ML estimates for real and hypothetical materials

ordered Ba₀.₅Sr₁.₅Ga [C2/m] by ML-DFT (r2SCAN) -> resistivity–mean free path product along the best axis 34.2 ×10⁻¹⁶ Ω m²
Cu2 Fe9 Nb2 Ni3 [P4mm] by ML-DFT (r2SCAN) -> unscreened plasma energy (minimum over polarisation directions) 2.33 eV